Estimates for ideal, clean interfaces

When orthorhombic Na₃AgO₂(001) grown on anti-Ruddlesden–Popper Ca₄Bi₂O(001) is calculated with surrogate r2SCAN+rVV10, the work of separation (WoS) is 0.51 J/m^2.